Within ML-r2SCAN meta-GGA, KBi2TaO6 in P63/mmc is found to have a hole eff. mass of 1.98 m_0.
monoclinic K₂S₂O₅ in P2₁/m was studied in ML-r²SCAN, without spin-orbit coupling, averaged at 300 K, over all directions, where its direction-averaged hole mass equals 6.5 m_0.
Within ML-r2SCAN meta-GGA, Li7NbO6 in R3 is found to have a hole eff. mass of 2.90 m_0.
trigonal RbLiBiF₆ in P3̄1c was studied in ML-r2SCAN meta-GGA, where its hole eff. mass equals 16.8 m_0.